Machine-learning estimates, not calculations

Within estimated HSE06, substitutional Cl on the N site immediately neighbouring substitutional Sr on the Al site in wurtzite AlN is found to have a binding energy (Fermi level at the conduction band's bottom) of 0.63 eV.
Within surrogate HSE06, the Al_In-In_i pair in crystalline InGaZnO4, with Ga and Zn ordered in rows is found to have a reaction energy gain for Al_In(0) + In_i(+3) → Al_In–In_i(+3) of 1.11 eV.